# Properties predicted by machine learning for known or invented materials

BaSrNI in R-3m, (01-18) surface by ML-r2SCAN+rVV10 -> E_vac − E_VBM 3.27 eV
(1-10) ZnGa2HfS6 surface in P1, #1 by ML-r2SCAN+rVV10 -> E_vac − E_VBM 6.41 eV
Eu(OH)At in Pnma, (001) surface by ML-r²SCAN -> E_vac − E_VBM 2.77 eV
(010) AuZrO3 surface in Fmmm, #69 by ML-r²SCAN -> E_vac − E_VBM 5.83 eV
(21-31) Ra6SbS12 surface in R-3, #148 by ML-r²SCAN -> E_vac − E_VBM 4.36 eV
(10-10) Sc2Te2Se surface in P63/mmc, #194 by ML-r2SCAN+rVV10 -> E_vac − E_VBM 5.34 eV
(110) Cs2HTaO4 surface in Cmc21, #36 by ML-r²SCAN -> E_vac − E_VBM 5.00 eV
(401) Li3Y2ScS6 surface in C2/m, #12 by ML-r²SCAN -> E_vac − E_VBM 5.61 eV
Ac2AsH2Cl in P-3m1, (10-10) surface by ML-r²SCAN -> E_vac − E_VBM 4.34 eV
(111) Sr3Ca3HPb2N surface in Fm-3m, #225 by ML-r²SCAN -> E_vac − E_VBM 2.79 eV
(110) Ca2PbO4 surface in I4/mmm, #139 by ML-r²SCAN -> E_vac − E_VBM 6.30 eV
(0001) InSiTe3 surface in P-31m, #162 by ML-r2SCAN+rVV10 -> E_vac − E_VBM 5.52 eV
(010) Cs2Zn3GeP4 surface in C222, #21 by ML-r²SCAN -> E_vac − E_VBM 1.32 eV
Si3O3N2 in Cmcm, (110) surface by ML-r²SCAN -> E_vac − E_VBM 6.81 eV
(11-20) NaGeN surface in P63mc, #186 by ML-r2SCAN+rVV10 -> E_vac − E_VBM 3.21 eV
HfP2Se6 in C2, (20-1) surface by ML-r²SCAN -> E_vac − E_VBM 5.96 eV